{"formula": "AlGaNi3Ge3", "sg": "P-1", "xc": "ML-HSE06", "estimated band gap [eV]": 0.0}